Machine-learning estimates, not calculations

formula	functional	remark	work of separation W_sep [J/m²]
film of Nb2Se3 (10-1) on MoSi2 (001)	surrogate r²SCAN+rVV10	-	0.9
film of Pd5B2 (100) on Cu (110)	surrogate r²SCAN+rVV10	-	2.9
Pm-3m TiRu(110) on F-43m CdSe(111)A	surrogate r²SCAN+rVV10	this method failed a lab check: work of separation	1.8
film of monoclinic MoO2 (010) on PbTe (100)	surrogate r²SCAN+rVV10	this method failed a lab check: work of separation	0.5
film of Zr5Ge3 (0001) on Ag2BaGeS4 (100)	surrogate r²SCAN+rVV10	this method failed a lab check: work of separation	2
film of Cr5B3 (001) on KF (100)	surrogate r²SCAN+rVV10	this method failed a lab check: work of separation	0.4
Cmcm HfSi2(001) on Fm-3m TbN(100)	surrogate r²SCAN+rVV10	this method failed a lab check: work of separation	2
Pm-3m CoGa(110) on P42/mnm RuIn3(101)	surrogate r²SCAN+rVV10	this method failed a lab check: work of separation	2.4
P6/mmm YSi2(10-11) on Fm-3m Cs2GeF6(111)	surrogate r²SCAN+rVV10	this method failed a lab check: work of separation	0.3
film of CoPt (100) on Ni3B (010)	surrogate r²SCAN+rVV10	-	4.3
Fm-3m CoSi2(110) on C2/m NbSb2(001)	surrogate r²SCAN+rVV10	-	3.3
film of Pt (111) on NbAu2 (10-11)	surrogate r²SCAN+rVV10	-	4
film of NbO (100) on LiI (100)	surrogate r²SCAN+rVV10	this method failed a lab check: work of separation	0.8
film of V2AlC (0001) on SrCl2 (111)	surrogate r²SCAN+rVV10	this method failed a lab check: work of separation	0.9
film of LuPd (100) on Be (0001)	surrogate r²SCAN+rVV10	-	3.2
Cu(111) on B-ended W2B(001) (CuAl2 structure)	surrogate r²SCAN+rVV10	this method has passed no lab check, and failed one on pairs that react	3.5
film of HfMo2 (100) on NbAs (001)	surrogate r²SCAN+rVV10	-	4.7
film of hexagonal C (0001) on Ba2In2O5 (100)	surrogate r²SCAN+rVV10	this method failed a lab check: work of separation	0.3
film of MgAu (110) on Fe3Si (110)	surrogate r²SCAN+rVV10	-	2.6
film of Cu (110) on Rb2CaH4 (001)	surrogate r²SCAN+rVV10	this method failed a lab check: work of separation	0.8
Pm-3m ZrRh3(100) on R-3c LaAlO3(01-12)	surrogate r²SCAN+rVV10	this method failed a lab check: work of separation	1.8
film of TiGe2 (010) on ScB12 (111)	surrogate r²SCAN+rVV10	-	3.6
film of ScGe2 (010) on Pt2Si (100)	surrogate r²SCAN+rVV10	-	3
film of Au (100) on WB2 (10-12)	surrogate r²SCAN+rVV10	-	3
film of MgCu2 (100) on KCl (100)	surrogate r²SCAN+rVV10	this method failed a lab check: work of separation	0.3
film of CaCl2 (010) on Sr3BiN (110)	surrogate r²SCAN+rVV10	-	0.4
Pnma FeB(001) on P63/mmc Mg(10-10)	surrogate r²SCAN+rVV10	-	2.2
film of PtSn2 (110) on cubic GaN (110)	surrogate r²SCAN+rVV10	this method failed a lab check: work of separation	1.5
film of Gd2BiO2 (001) on PtAl (100)	surrogate r²SCAN+rVV10	-	2.5
Fm-3m Th(111) on Fm-3m Cu(100)	surrogate r²SCAN+rVV10	-	3
film of InAs (111)A on SrCl2 (111)	surrogate r²SCAN+rVV10	-	0.3
MoO2 (010) covered by CuAu (101)	surrogate r²SCAN+rVV10	this method has passed no lab check, and failed one on pairs that react	0.8